Machine-learning estimates, not calculations

## rhombohedral LaAlO3, Ge substituting for Al paired with Ti occupying one Al site at nearest-neighbour distance
ML-estimated HSE06 results
remark: shallow levels aren't counted
+2/+1 level, VBM-referenced: 3.92 eV

## silicon, Pt on Si's site next to interstitial Mn
ML-HSE06 results
remark: shallow levels aren't counted
transition level above valence band (+1/0): 0.67 eV

## 3C-SiC, 1NN complex of the V_C defect with Ge substituting for Si
ML-predicted HSE06 results
remark: shallow levels aren't counted
+1/0 charge-state transition energy above the VBM: 1.85 eV

## tetragonal ZrO2, interstitial Co carrying total charge +2
ML-HSE06 results
migration barrier: 2.37 eV

## wurtzite AlN, Sb_int^+3
surrogate r2SCAN results
activation energy for migration: 1.87 eV

## theta-Al2O3, complex of a Ti_Al substitution and a H atom at an interstitial site
ML-estimated HSE06 results
reaction energy gain for Ti_Al(-1) + H_i(-1) → Ti_Al–H_i(-2): -0.08 eV

## β-Ga2O3, complex of Li at an interstitial site and Ti substituting for Ga at nearest-neighbour separation
surrogate HSE06 results
binding energy (positive if they attract) (between neutral defects): 0.03 eV

## α-quartz SiO2, one Be atom in an interstitial position and C at a site normally held by Si side by side
surrogate HSE06 results
binding energy (positive if they attract) (C_Si(0) + Be_i(+2) → C_Si–Be_i(+2)): 0.95 eV

## cubic In2O3, O atom at an interstitial site beside Ca replacing an In atom
ML-HSE06 results
remark: shallow levels aren't counted
ε(+2/+1) − E_V: 0.18 eV

## polar orthorhombic HfO2 (Pca21), P_Hf substitution next to interstitial oxygen
ML-predicted HSE06 results
binding energy (Fermi level at the host's own trapped hole's level): -0.05 eV

## zinc-blende GaP, first-neighbour pair formed by one Hf atom in place of a host Ga atom and an extra Fe atom between lattice sites
ML-predicted HSE06 results
remark: shallow levels aren't counted
ε(+2/+1) above the valence band maximum: 0.7 eV

## wurtzite GaN (P63mc), nearest-neighbour configuration of the O-on-N substitution and Ag at a site normally held by Ga
ML-predicted HSE06 results
fixed-charge binding energy for Ag_Ga(0) + O_N(+1) → Ag_Ga–O_N(+1): 0.6 eV

## Hf0.5Zr0.5O2 in hafnia's polar orthorhombic form, with Hf and Zr in alternate (001) planes, complex of substitutional Sr on the Zr sublattice and an O atom at an interstitial site
ML-HSE06 results
energy lowering upon pairing, Sr_Zr(-2) + O_i(0) → Sr_Zr–O_i(-2): 0.61 eV

## alpha-SnO, substitutional Mo impurity at the Sn site complexed with interstitial vanadium
estimated DFT-HSE06 results
remark: shallow levels aren't counted
(3+/2+) CTL above the VBM: 0.3 eV

## wurtzite ZnO, nearest-neighbor pair of a La_Zn substitution and substitutional Cl on the O sublattice
ML-estimated HSE06 results
neutral complex dissociation energy: -0.58 eV

## monoclinic IGZO (P2/m), interstitial vanadium adjacent to In-site Sn, alloy with ordered site occupancy
surrogate DFT-HSE06 results
binding energy (Sn_In⁺ + vanadium_i⁺ → (Sn_In–vanadium_i)²⁺, energy released on pairing): -0.34 eV

## diamond (C), interstitial vanadium atom next to an interstitial vanadium atom
surrogate HSE06 results
remark: shallow levels aren't counted
trap level E_t − E_v (+1/0): 3.18 eV

## bixbyite Sc2O3, nearest-neighbour pair of the Co interstitial and Ti on the Sc sublattice
surrogate HSE06 results
remark: shallow levels aren't counted
energy of the 0/-1 transition below the conduction band bottom: 0.6 eV